Mo(110) on SiC(10−10) (4H structure) by ML-r2SCAN+rVV10 → interfacial spacing d 1.80 Å
MgF2 (110)–Sn (100) interface by ML-r2SCAN+rVV10 → interfacial spacing d 2.60 Å
Sr2TiO4 (001)–Os (0001) interface by ML-r2SCAN+rVV10 → interfacial spacing d 2.42 Å
Au(001) on B-ended ScB2(11−21) (aluminium diboride structure) by ML-r2SCAN+rVV10 → interfacial spacing d 1.57 Å
HfN (110)–Pb (111) interface by ML-r2SCAN+rVV10 → interfacial spacing d 2.53 Å
Ir(001) on Nb2C(01−12) (anti-CdI2 structure) by ML-r2SCAN+rVV10 → interfacial spacing d 1.81 Å
Sc2Si2O7 (110)–Al (001) interface by ML-r2SCAN+rVV10 → interfacial spacing d 2.00 Å
Ti-terminated Ti2SnC (0001)–Ni (001) interface by ML-r2SCAN+rVV10 → interfacial spacing d 2.07 Å